Machine-learning estimates, not calculations

diamond cubic Si (Fd-3m), interstitial Li next to interstitial Si | estimated hybrid DFT (HSE06) | binding energy for Liᵢ⁺ + Siᵢ⁻ ⇌ (Liᵢ-Siᵢ)⁰ (positive if bound) 1.16 eV